{"formula": "Ba2ScInO5(011) surface", "sg": "Imma", "case": "from the bulk band edges", "xc": "ML-DFT-HSE06", "electron affinity (EA) [eV]": 0.65}
{"formula": "PF5", "sg": "I4/m", "case": "(100) surface, from the bulk band edges", "xc": "ML-r²SCAN+rVV10", "electron affinity (EA) [eV]": 3.17}
{"formula": "C2H5CsN3O3AsS2(001) surface", "sg": "P-1", "case": "from the bulk band edges", "xc": "ML-DFT-HSE06", "electron affinity (EA) [eV]": 1.79}
{"formula": "Ba3Al2N4(001) surface", "sg": "C2/c", "case": "from the bulk band edges", "xc": "ML-DFT-r2SCAN", "electron affinity (EA) [eV]": 0.08}
{"formula": "BaSeF6(10-10) surface", "sg": "R-3m", "case": "from the bulk band edges", "xc": "ML-DFT-HSE06", "electron affinity (EA) [eV]": 2.13}
{"formula": "K2Y2UTe6(10-1) surface", "sg": "C2/m", "case": "from the bulk band edges", "xc": "ML-DFT-HSE06", "electron affinity (EA) [eV]": 3.51}
{"formula": "BaCaSiB2Pb3O10(231) surface", "sg": "P1", "case": "from the bulk band edges", "xc": "ML-DFT-r2SCAN", "electron affinity (EA) [eV]": 2.12}
{"formula": "CdAg2F6(010) surface", "sg": "P-1", "case": "from the bulk band edges", "xc": "ML-r²SCAN+rVV10", "electron affinity (EA) [eV]": 6.97}
{"formula": "Po2VO6(110) surface", "sg": "P42/mnm", "case": "from the bulk band edges", "xc": "ML-r²SCAN+U", "electron affinity (EA) [eV]": 4.82}
{"formula": "CaSnF4(001) surface", "sg": "P4/nmm", "case": "from the bulk band edges", "xc": "ML-r²SCAN+rVV10", "electron affinity (EA) [eV]": 2.22}
{"formula": "YB3O6", "sg": "P1", "case": "(11-1) surface, from the bulk band edges", "xc": "ML-DFT-r2SCAN", "electron affinity (EA) [eV]": 1.60}
{"formula": "Sr2LaVO6(312) surface", "sg": "I4/m", "case": "from the bulk band edges", "xc": "ML-DFT-r2SCAN", "electron affinity (EA) [eV]": 3.21}
{"formula": "AgScTeS(001) surface", "sg": "I212121", "case": "from the bulk band edges", "xc": "ML-r²SCAN+rVV10", "electron affinity (EA) [eV]": 4.64}
{"formula": "Mg4Al6O12Te(321) surface", "sg": "I-43m", "case": "from the bulk band edges", "xc": "ML-DFT-HSE06", "electron affinity (EA) [eV]": 2.42}
{"formula": "Ba2CdB2S6(20-1) surface", "sg": "C2/m", "case": "from the bulk band edges", "xc": "ML-DFT-HSE06", "electron affinity (EA) [eV]": 3.54}
{"formula": "TeN2(100) surface", "sg": "P41212", "case": "from the bulk band edges", "xc": "ML-DFT-HSE06", "electron affinity (EA) [eV]": 3.36}
{"formula": "Sr3Cu6P28(100) surface", "sg": "P21/c", "case": "from the bulk band edges", "xc": "ML-r²SCAN+rVV10", "electron affinity (EA) [eV]": 3.39}
{"formula": "BaSiN2(110) surface", "sg": "P21/c", "case": "from the bulk band edges", "xc": "ML-DFT-r2SCAN", "electron affinity (EA) [eV]": -0.16}
{"formula": "Cs2Ag3GaO4", "sg": "Ibam", "case": "(011) surface, from the bulk band edges", "xc": "ML-DFT-HSE06", "electron affinity (EA) [eV]": 1.27}
{"formula": "BaZr(PO4)2(010) surface", "sg": "P-1", "case": "from the bulk band edges", "xc": "ML-DFT-r2SCAN", "electron affinity (EA) [eV]": 2.27}
{"formula": "Ba3SrRuO6(11-20) surface", "sg": "R-3c", "case": "from the bulk band edges", "xc": "ML-DFT-r2SCAN", "electron affinity (EA) [eV]": 1.59}
{"formula": "BaTiO3 (barium metatitanate)", "sg": "P21/m", "case": "(100)-oriented surface, from the bulk band edges", "xc": "ML-DFT-r2SCAN", "electron affinity (EA) [eV]": 1.00}
{"formula": "Sr2Nb6O15(SO3)2(20-1) surface", "sg": "C2/m", "case": "from the bulk band edges", "xc": "ML-DFT-r2SCAN", "electron affinity (EA) [eV]": 4.84}
{"formula": "AgLiHgSiS4(101) surface", "sg": "I-4", "case": "from the bulk band edges", "xc": "ML-DFT-HSE06", "electron affinity (EA) [eV]": 4.12}